Predictions of a model fitted to DFT for known or invented materials

ML-r²SCAN+U+rVV10 predicts that a neutral manganese monovacancy in orthorhombic MnF5 (Pbcm, No. 57) (Mn-rich conditions) has a formation energy of 12.70 eV.